Estimates from a network trained on simulations (not first-principles results)

[ML-r²SCAN+U] CsInMo2O8(01-12) surface (space group P-3m1): VBM depth below vacuum = 7.73 eV